iron-yttrium-silicon amorphous alloy (66 at.% Fe, 22 at.% Y and 12 at.% Si); ML-r2SCAN meta-GGA (remark: a learned potential made the glass); energy of formation from the elements: -0.03 eV atom⁻¹
amorphous Ge32Sr68; ML-r²SCAN+rVV10 (remark: a learned potential made the glass); energy of formation from the elements: -0.37 eV atom⁻¹
amorphous gallium-nitrogen (65 at.% Ga and 35 at.% N, density 1.654 g/cm³); ML-r²SCAN+rVV10 (remark: a learned potential made the glass); energy of formation from the elements: -0.13 eV atom⁻¹
a-Al$_{20.6}$Si$_{9.2}$Hf$_{7}$O$_{63.2}$; ML-r²SCAN+rVV10 (remark: a learned potential made the glass); energy of formation from the elements: -3.24 eV atom⁻¹
amorphous Ta33Zr31Hf20La16 oxide; ML-r²SCAN+rVV10 (remark: a learned potential made the glass); energy of formation from the elements: -3.50 eV atom⁻¹
amorphous Zn89Sb5Ga6 oxide; ML-r²SCAN+rVV10 (remark: a learned potential made the glass); energy of formation from the elements: -1.59 eV atom⁻¹
nickel-aluminum-cobalt amorphous alloy (57 at.% Ni, 24 at.% Al and 19 at.% Co); ML-r2SCAN meta-GGA (remark: a learned potential made the glass); energy of formation from the elements: -0.20 eV atom⁻¹
a-Ti$_{23.1}$Hf$_{12.3}$Si$_{3.1}$O$_{30.8}$N$_{30.8}$; ML-r²SCAN+rVV10 (remark: a learned potential made the glass); energy of formation from the elements: -2.47 eV atom⁻¹
amorphous titanium-antimony-selenium (10 at.% Ti, 18 at.% Sb and 72 at.% Se); ML-r²SCAN+rVV10 (remark: a learned potential made the glass); energy of formation from the elements: -0.29 eV atom⁻¹
amorphous bismuth-arsenic-tellurium-selenium (24 at.% Bi, 12 at.% As, 36 at.% Te and 28 at.% Se); ML-r²SCAN+rVV10 (remark: a learned potential made the glass); energy of formation from the elements: -0.09 eV atom⁻¹
a-Zr$_{15.3}$Si$_{15.3}$La$_{4.2}$O$_{60.6}$N$_{4.6}$; ML-r²SCAN+rVV10 (remark: a learned potential made the glass); energy of formation from the elements: -3.21 eV atom⁻¹
a-Si$_{31.1}$Al$_{2.7}$O$_{66.2}$; ML-r²SCAN+rVV10 (remark: a learned potential made the glass); energy of formation from the elements: -2.98 eV atom⁻¹
a-Hf$_{29}$W$_{3.2}$O$_{67.7}$; ML-r²SCAN+rVV10 (remark: a learned potential made the glass); energy of formation from the elements: -3.52 eV atom⁻¹
a-Si$_{25.7}$Zn$_{5.1}$B$_{4}$Sr$_{1.4}$O$_{63.8}$; ML-r²SCAN+rVV10 (remark: a learned potential made the glass); energy of formation from the elements: -2.78 eV atom⁻¹
a-Al$_{34.4}$B$_{12.7}$O$_{16.9}$N$_{35.9}$; ML-r²SCAN+rVV10 (remark: a learned potential made the glass); energy of formation from the elements: -1.79 eV atom⁻¹
Mg$_{7}$Ta$_{2}$Ni amorphous alloy; ML-r2SCAN meta-GGA (remark: a learned potential made the glass); energy of formation from the elements: 0.14 eV atom⁻¹
a-Y$_{16.2}$Zr$_{12}$B$_{9.4}$O$_{62.4}$; ML-r²SCAN+rVV10 (remark: a learned potential made the glass); energy of formation from the elements: -3.53 eV atom⁻¹
a-Si$_{16.9}$Al$_{16.5}$Zn$_{4.1}$O$_{62.5}$; ML-r²SCAN+rVV10 (remark: a learned potential made the glass); energy of formation from the elements: -2.93 eV atom⁻¹
a-ZrSe$_{3}$; ML-r²SCAN+rVV10 (remark: a learned potential made the glass); energy of formation from the elements: -0.92 eV atom⁻¹
a-Ti$_{23.6}$Nb$_{8.3}$O$_{68.1}$; ML-r²SCAN+rVV10 (remark: a learned potential made the glass); energy of formation from the elements: -3.17 eV atom⁻¹
amorphous Ta92La8 oxide; ML-r²SCAN+rVV10 (remark: a learned potential made the glass); energy of formation from the elements: -3.09 eV atom⁻¹
yttrium-molybdenum-cobalt-silicon amorphous alloy (41 at.% Y, 28 at.% Mo, 20 at.% Co and 11 at.% Si); ML-r2SCAN meta-GGA (remark: a learned potential made the glass); energy of formation from the elements: 0.01 eV atom⁻¹
amorphous Zn75In14Hf11 oxide; ML-r²SCAN+rVV10 (remark: a learned potential made the glass); energy of formation from the elements: -1.90 eV atom⁻¹
indium-zirconium amorphous alloy (65 at.% In and 35 at.% Zr); ML-r2SCAN meta-GGA (remark: a learned potential made the glass); energy of formation from the elements: -0.11 eV atom⁻¹